Estimates for ideal, clean interfaces

We ran ML-predicted r2SCAN+rVV10 on P-3m1 Sb2Te (0001) on top of P21/m Ir4Si5 (10-1) and found that its work of separation is 1.06 J/m².
When Im-3m Cr (100) on top of P-62m Pt2Ge (10-11) is calculated with ML-predicted r2SCAN+rVV10, the work of separation is 4.01 J/m².
When P63/mmc Re (10-11) on top of I-43d Cu15Si4 (110) is calculated with ML-predicted r2SCAN+rVV10, the work of separation is 4.52 J/m².
We ran ML-predicted r2SCAN+rVV10 on I4/mmm Cs2HgO2 (001) on top of Fm-3m KI (100) and found that its work of separation is 0.16 J/m².
We ran ML-predicted r2SCAN+rVV10 on Pnma FeB(001) on P63/mmc Tc(10-10) and found that its work of separation is 4.32 J/m².
When Pt3Sn(111) on NbB(111) (CrB structure) is calculated with ML-predicted r2SCAN+rVV10 (remark: this method has passed no lab check, and failed one on pairs that react), the work of separation is 3.91 J/m².
When I-4 Zr3Te(100) on Pm-3m LaPb3(100) is calculated with ML-predicted r2SCAN+rVV10, the work of separation is 1.82 J/m².
When Pm-3m NdHg(110) on Pmmn Ag3Sn(100) is calculated with ML-predicted r2SCAN+rVV10, the work of separation is 1.73 J/m².
When P4/mmm MnIr (112) on top of Pm-3m ZrRu (110) is calculated with ML-predicted r2SCAN+rVV10, the work of separation is 4.33 J/m².
We ran ML-predicted r2SCAN+rVV10 on P-3m1 MgO2H2 (0001) on top of P2/c GdTaO4 (001) and found that its work of separation is 0.61 J/m².
When Pnma PdGe(011) on Pm-3m LaZn(100) is calculated with ML-predicted r2SCAN+rVV10, the work of separation is 2.78 J/m².
We ran ML-predicted r2SCAN+rVV10 on P63/mmc Tm (10-11) on top of P42/nmc ZrO2 (101) (remark: this method failed a lab check: work of separation) and found that its work of separation is 2.47 J/m².
When Pm-3m YbHg (100) on top of Pnma Pt3Ge2 (101) is calculated with ML-predicted r2SCAN+rVV10, the work of separation is 3.05 J/m².
When the Na (110)/NaTaO3 (120) (orthorhombic perovskite type) interface is calculated with ML-predicted r2SCAN+rVV10 (remark: this method failed a lab check: a work of adhesion's change between two substrates), the work of separation is 0.71 J/m².
We ran ML-predicted r2SCAN+rVV10 on Pmmn Cu3Ge (001) on top of P63mc CdBr2 (0001) [4H polytype] (remark: this method failed a lab check: work of separation) and found that its work of separation is 0.29 J/m².
We ran ML-predicted r2SCAN+rVV10 on Pm-3m Cu3Au (100) on top of Pnma ZrGe (110) and found that its work of separation is 2.86 J/m².
We ran ML-predicted r2SCAN+rVV10 on Cmcm Pd3Te2 (021) on top of P42/nmc HfO2 (001) (remark: this method failed a lab check: work of separation) and found that its work of separation is 0.38 J/m².
When Pnma IrGe(101) on P63/mmc Ru(0001) is calculated with ML-predicted r2SCAN+rVV10, the work of separation is 3.99 J/m².
We ran ML-predicted r2SCAN+rVV10 on I-42m Cu2CdSiTe4(103) on P-3m1 MgO2H2(0001) and found that its work of separation is 0.25 J/m².
We ran ML-predicted r2SCAN+rVV10 on P6/mmm YSi2 (10-10) on top of P42/ncm AuBr (001) (remark: this method failed a lab check: work of separation) and found that its work of separation is 0.29 J/m².
We ran ML-predicted r2SCAN+rVV10 on I41/amd YSi2 (001) on top of Pnma Cs2S (001) (remark: this method failed a lab check: work of separation) and found that its work of separation is 0.47 J/m².
We ran ML-predicted r2SCAN+rVV10 on Pm-3m TbMg (111) on top of P63/mmc Zr (0001) and found that its work of separation is 2.41 J/m².
We ran ML-predicted r2SCAN+rVV10 on Pnma SrNbO3 (100) on top of P63mc ZnO (11-20) (remark: this method failed a lab check: work of separation) and found that its work of separation is 2 J/m².
We ran ML-predicted r2SCAN+rVV10 on Fm-3m PaN (100) on top of Fd-3m ZnAl2S4 (110) (remark: this method failed a lab check: work of separation) and found that its work of separation is 1.25 J/m².
We ran ML-predicted r2SCAN+rVV10 on Fm-3m ScSe (100) on top of Immm CsO (011) (remark: this method failed a lab check: work of separation) and found that its work of separation is 0.29 J/m².
We ran ML-predicted r2SCAN+rVV10 on P4/mmm NbRu (111) on top of P63/mmc Os (0001) and found that its work of separation is 5.13 J/m².
We ran ML-predicted r2SCAN+rVV10 on Fd-3m TiW (100) [bcc (100)] on top of R-3m B (01-12) (remark: this method failed a lab check: work of separation) and found that its work of separation is 4.8 J/m².
When the NiAl (110)/CdF2 (110) (fluorite type) interface is calculated with ML-predicted r2SCAN+rVV10 (remark: this method failed a lab check: a work of adhesion's change between two substrates), the work of separation is 1.42 J/m².
When R3m CsGeI3(11-20) on F-43m ZnTe(110) is calculated with ML-predicted r2SCAN+rVV10, the work of separation is 0.29 J/m².
We ran ML-predicted r2SCAN+rVV10 on Pnnm FeAs2 (001) on top of Fm-3m Rb2PtCl6 (111) and found that its work of separation is 0.72 J/m².
We ran ML-predicted r2SCAN+rVV10 on Cmce Bi2TeO6 (010) on top of Fm-3m Na2O (110) and found that its work of separation is 1.44 J/m².
We ran ML-predicted r2SCAN+rVV10 on P-3m1 CaCd2P2(10-11) on Ibam SiSe2(010) and found that its work of separation is 0.3 J/m².